Surrogate-model predictions

Formula & Method & Remark & Interfacial work of separation [J m-2] \\
\hline
HfMo$_2$(100)/Cu$_6$Sn$_5$(001) junction & estimated r²SCAN+rVV10 & - & 3.63 \\
VTc(110)/LiI(100) junction & estimated r²SCAN+rVV10 & this method failed a lab check: work of separation & 0.74 \\